Output of a DFT surrogate for materials that may not exist (not first-principles results)

Within ML-r²SCAN, ordered V3Si0.5Ge0.5C4 (Pm-3m, No. 221) is found to have an interband ε2 at 1.25 eV of 23.4.